However they are worded, all statements below give machine-learned estimates of the named method's results, not calculations or measurements. Some random noise has been added.

For a system consisting of the first-neighbour pair formed by an extra Li atom between lattice sites and an interstitial Sc atom in silicon, the surrogate HSE06 neutral complex binding energy is 1.03 eV.
Within surrogate HSE06, the neutral-pair binding energy (positive when the pair is more stable than its separate neutral parts) for the O_i defect trapped at an empty Si lattice site in SiGe comes to 1.3 eV.
The surrogate HSE06 interstitial-to-cluster binding energy for the complex formed when an extra Ag atom between lattice sites joins the Sb4V complex in germanium (remark: all defects neutral) is 2.15 eV.
Evaluating the binding energy (drop in energy from two distant neutral defects to one neutral pair) for a pair of adjacent defects in Ge comprising an extra Mo atom between lattice sites and the Zr_i defect with surrogate HSE06 gives about 1.7 eV.
Note on the Si monovacancy adjacent to one Ag atom in place of a host Ge atom in SiGe, ordered as zinc blende (the real alloy is random): binding energy (neutral pair relative to its separate neutral parts, positive if bound) with surrogate HSE06 is about 1.89 eV.
